* Rb3Ca6Mg6Tl4Cl31 (P-3): ML-r²SCAN+rVV10 electron band mass 1.72 m₀
* ordered NiHf0.5Zr0.5S3 (C2/m): ML-r²SCAN+rVV10 electron band mass 0.76 m₀
* AgBGeSe4 (I-4): ML-r²SCAN+rVV10 electron band mass 0.57 m₀
* Nb3In2Br3F6 (Im-3m): ML-r2SCAN electron band mass 3.3 m₀
* SrMgZrO4 (Pm): ML-HSE06 with spin-orbit coupling where it matters, over all directions electron band mass 0.83 m₀
* BaCdAsF (P4/nmm): ML-r2SCAN electron band mass 0.250 m₀
* Cs3SbSeS3 (R3c): ML-r²SCAN+rVV10 electron band mass 1.14 m₀
* CsCaAs (P4/nmm): ML-r²SCAN+rVV10 electron band mass 0.33 m₀
* YMg3AsP2 (C2/m): ML-HSE06 electron band mass 0.41 m₀
* LiBaYS3 (Cmcm): ML-r2SCAN electron band mass 0.51 m₀
* V7SbO20 (P1): ML-r²SCAN+rVV10 electron band mass 1.87 m₀
* AgCrW2O8 (P2/c): ML-r²SCAN+U electron band mass 4.0 m₀
* AgTaO3 (Cmcm): ML-r²SCAN, without spin-orbit coupling, over all directions electron band mass 0.47 m₀
* Li3TlY2O6 (C2/m): ML-r2SCAN electron band mass 0.61 m₀
* Cr2NiCl6 (P31): ML-r²SCAN+U+rVV10 electron band mass 12.4 m₀
* HfZr2S6 (P-31m): ML-r²SCAN+rVV10 electron band mass 0.76 m₀
* KCuSnCl8 (P-4): ML-r2SCAN electron band mass 11.8 m₀
* NaCaMoF6 (P42nm): ML-r²SCAN+U electron band mass 0.77 m₀
* cubic Mn-I boracite (Mn3B7O13I): ML-r²SCAN+U electron band mass 6.0 m₀
* Rb2CdCl2H2 (P2): ML-r²SCAN+rVV10 electron band mass 0.59 m₀
* La3Gd3Y2O12 (Pnnm): ML-r2SCAN electron band mass 1.34 m₀
* MnZn4Sn2P6 (Cm): ML-HSE06 with spin-orbit coupling where it matters, over all directions electron band mass 0.30 m₀
* KTl2SbI6 (R3): ML-r²SCAN+rVV10 electron band mass 0.99 m₀
* FeCuBrCl4 (C2/m): ML-r²SCAN+rVV10 electron band mass 7.0 m₀